Estimated by a model fitted to DFT

Task: estimate the ML-estimated r2SCAN+rVV10 result for a Rh2P(100)/KMgH3(100) stack (remark: this method failed a lab check: work of separation).
Answer: ideal work of separation (W_sep) 1.13 J m-2

Q: What does ML-estimated r2SCAN+rVV10 give for a CoPt(001)/MgF2(101) stack (remark: this method failed a lab check: work of separation)?
A: The ideal work of separation (W_sep) is 0.69 J m-2.

Task: estimate the ML-estimated r2SCAN+rVV10 result for an InGaAs2(100) [zincblende (110)]/SrGd2O4(001) stack.
Answer: ideal work of separation (W_sep) 0.64 J m-2

Task: estimate the ML-estimated r2SCAN+rVV10 result for P6/mmm AlB2(10-12) on I41/amd Sn(100).
Answer: ideal work of separation (W_sep) 1.25 J m-2